Surrogate-model predictions for materials that may not exist (not calculations)

When paired C-on-Ni and Ni-on-C antisites in In4NiC2 [P-3, #147] (charge: 0) is calculated with ML-r2SCAN, the formation energy of a close antisite pair is 3.2 eV. We ran ML-r²SCAN+rVV10 with HSE06 band edges on CuPd(110) on SnO2(110) (rutile structure) and found that its barrier height Φ_Bn is 0.0 eV.